compound & symmetry & theory & ionization potential [eV] \\
\hline
KRbSb2F12(0001) & R3c & ML-DFT-r2SCAN & 9.45 \\